Estimates, from a fitted model

For each compound: ML-estimated microhardness [GPa]; ML-estimated Debye temperature θ_D [K]
K3PO4 | 1.74, 340
ScSn3Pd | 3.15, 230
orthorhombic PbGdCuS3 (space group Pnma, #62) | 1.80, 230
Al2Ta | 7.3, 420
HfRh2Sn | 6.6, 300
HfMoTaTiZrC5 | 24.5, 610
Al3Ge | 2.32, 380